Approximate values from a learned model for materials that may not exist.

1. Al4As2O9 (space group Pbam), at 300 K: ML-r²SCAN C$_v$-weighted anharmonic phonon linewidth as % of frequency 0.9
2. Mn2SiO5 (space group Pnma), at 300 K: ML-r²SCAN C$_v$-weighted anharmonic phonon linewidth as % of frequency 1.8